# Learned estimates of DFT results for materials that may not exist (not first-principles results)

ML-DFT (r2SCAN) gives orthorhombic MgSb$_6$N$_{12}$H$_4$ (Cmce) a formation energy of 0.0 eV atom⁻¹.
ML-r2SCAN+rVV10 gives monoclinic C$_6$H$_7$ClCoN$_2$O$_3$ (P2$_1$/c) a formation energy of -0.5 eV atom⁻¹.